BiAsS3 [Pnma], (210) surface, from the bulk band edges by ML-hybrid DFT (HSE06) → E_vac − E_VBM 5.88 eV